Estimates, from a fitted model

Columns: ML-estimated band-gap energy [electron-volts]; ML-estimated compression modulus [GPa]; ML-estimated Debye characteristic temperature [K]; ML-estimated hardness H [gigapascals]; ML-estimated total thermal conductivity [W/(m K)]
DyPb6BrO7, 2.64, 34.1, 177, 2.31, 0.99
NdAsSe2O, 1.18, 57, 227, 2.13, 1.45
Li1.97Si1.941B0.03O4.941, 8.16, 75, 679, 7.0, 4.71
In0.97Ga0.03Se, 1.31, 31.6, 174, 1.49, 5.4
Cs2Sn0.53In0.47I5.93, 1.39, 10.3, 98.6, 0.66, 0.306
W3BrO9, 2.82, 85, 309, 5.5, 3.07
Ca2Sn0.96Ge0.04S4, 2.38, 41.3, 275, 2.31, 1.93
Zn0.15Cd0.85GeP2, 1.80, 78, 349, 7.6, 8.0